Within ML-r2SCAN with HSE06 band edges, interstitial H in K2CuAsSe4 (space group Fddd) (in the growth that favours it most) (remark: further charges may be stable) is found to have an energy of defect formation with the Fermi level at the gap centre of 1.36 eV. Within ML-r2SCAN with HSE06 band edges, O-site Cl in triclinic Bi₂Cd₃O₆ (space group P-1) (growth conditions most conducive to defect formation) (remark: further charges may be stable) is found to have an energy of defect formation with the Fermi level at the gap centre of 0.96 eV. P vacancy in Zn3Sb2P4 (space group P-1) (in the growth that favours it most) was studied in ML-r2SCAN+rVV10 with HSE06 band edges (remark: further charges may be stable), where its energy of defect formation with the Fermi level at the gap centre equals 1.43 eV. Within ML-r2SCAN with HSE06 band edges, O-site F in monoclinic yttrium sesquioxide (Y₂O₃) (space group C2/m) (growth conditions most conducive to defect formation) (remark: further charges may be stable) is found to have an energy of defect formation with the Fermi level at the gap centre of -1.52 eV. Within ML-r2SCAN with HSE06 band edges, La on Ba's site in BaMgAsF (space group P4/nmm) (in the growth that favours it most) (remark: further charges may be stable) is found to have an energy of defect formation with the Fermi level at the gap centre of -0.23 eV. A Ge substitutional in cubic elemental silicon (Si) (space group Fd-3m) was studied in an ML model of the study of a defect (r2SCAN, against HSE06's band edges) (remark: further charges may be stable), where its defect formation energy at mid-gap under the most favorable growth conditions equals 0.15 eV. Y-site Ca in orthorhombic Bi₃YO₆ (space group Cmc2₁) (growth conditions most conducive to defect formation) was studied in ML-r2SCAN with HSE06 band edges (remark: further charges may be stable), where its energy of defect formation with the Fermi level at the gap centre equals -0.19 eV. Within ML-r2SCAN+rVV10 with HSE06 band edges, Zn-site Er in sphalerite zinc telluride (growth conditions most conducive to defect formation) (remark: further charges may be stable) is found to have an energy of defect formation with the Fermi level at the gap centre of 1.59 eV. Within ML-r2SCAN with HSE06 band edges, Be-site Li in tetragonal SrBe₂N₂ (space group I4/mcm) (growth conditions most conducive to defect formation) (remark: further charges may be stable) is found to have an energy of defect formation with the Fermi level at the gap centre of 1.33 eV. W-site Ti in hexagonal W₃Te₂Se₄ (space group P-6m2) (growth conditions most conducive to defect formation) was studied in ML-r2SCAN+rVV10 with HSE06 band edges (remark: further charges may be stable), where its energy of defect formation with the Fermi level at the gap centre equals 0.41 eV. Interstitial H in Mg3ZnS4 (space group P3121) was studied in an ML model of the study of a defect (r2SCAN+rVV10, against HSE06's band edges) (remark: further charges may be stable), where its defect formation energy at mid-gap under the most favorable growth conditions equals 1.75 eV. Sr on the Ba site in hexagonal BaSr₃Ti₄O₁₂ (space group P-62m) was studied in an ML model of the study of a defect (r2SCAN, against HSE06's band edges, with one trapped carrier's self-interaction removed) (remark: further charges may be stable), where its defect formation energy at mid-gap under the most favorable growth conditions equals -0.07 eV. Ca-site La in cubic Ca₆TiO₈ (space group Fm-3m) (growth conditions most conducive to defect formation) was studied in ML-r2SCAN with HSE06 band edges (remark: further charges may be stable), where its energy of defect formation with the Fermi level at the gap centre equals -0.89 eV. Sr-site Dy in monoclinic Sr₄Hf₂O₇F₂ (space group P2₁/c) (growth conditions most conducive to defect formation) was studied in ML-r2SCAN with HSE06 band edges (remark: further charges may be stable), where its energy of defect formation with the Fermi level at the gap centre equals -1.08 eV. As-site N in rhombohedral CdGa₄As₄S (space group R3m) (growth conditions most conducive to defect formation) was studied in ML-r2SCAN with HSE06 band edges (remark: further charges may be stable), where its energy of defect formation with the Fermi level at the gap centre equals 1.43 eV. Within ML-r2SCAN with HSE06 band edges, La-site Mg in monoclinic lanthanum orthotantalate (LaTaO₄) (space group C2/c) (growth conditions most conducive to defect formation) (remark: further charges may be stable) is found to have an energy of defect formation with the Fermi level at the gap centre of 1.07 eV. Within an ML model of the study of a defect (r2SCAN, against HSE06's band edges, with one trapped carrier's self-interaction removed), a H interstitial in trigonal La₄O₅Te (space group P-3m1) (remark: further charges may be stable) is found to have a defect formation energy at mid-gap under the most favorable growth conditions of 0.55 eV. Sr on the Ga site in trigonal SrGa₂TiN₄ (space group P3₁21) (growth conditions most conducive to defect formation) was studied in ML-r2SCAN with HSE06 band edges (remark: further charges may be stable), where its energy of defect formation with the Fermi level at the gap centre equals 2.88 eV. Within ML-r2SCAN with HSE06 band edges, interstitial Se in CaAl4Se7 (space group Pmn21) (in the growth that favours it most) (remark: further charges may be stable) is found to have an energy of defect formation with the Fermi level at the gap centre of 0.84 eV. The Cu self-interstitial in tetragonal copper aluminum selenide (CuAlSe₂) (space group I-42d) (growth conditions most conducive to defect formation) was studied in ML-r2SCAN with HSE06 band edges (remark: further charges may be stable), where its energy of defect formation with the Fermi level at the gap centre equals 1.66 eV. Ti-site In in tetragonal Ba₃SrTi₄O₁₂ (space group I4mm) was studied in an ML model of the study of a defect (r2SCAN, against HSE06's band edges, with one trapped carrier's self-interaction removed) (remark: further charges may be stable), where its defect formation energy at mid-gap under the most favorable growth conditions equals 0.00 eV. O-site F in tetragonal Ac₂MoO₆ (space group I4₁/acd) (growth conditions most conducive to defect formation) was studied in ML-r2SCAN with HSE06 band edges (remark: further charges may be stable), where its energy of defect formation with the Fermi level at the gap centre equals -0.51 eV. Within ML-r2SCAN+rVV10 with HSE06 band edges, Ag-site Sr in monoclinic AgGaTeSe (space group Cc) (growth conditions most conducive to defect formation) (remark: further charges may be stable) is found to have an energy of defect formation with the Fermi level at the gap centre of 1.65 eV. Within ML-r2SCAN with HSE06 band edges, Cd-site In in monoclinic Cd₂(SO₄)(OH)₂ (space group C2/c) (growth conditions most conducive to defect formation) (remark: further charges may be stable) is found to have an energy of defect formation with the Fermi level at the gap centre of -0.21 eV.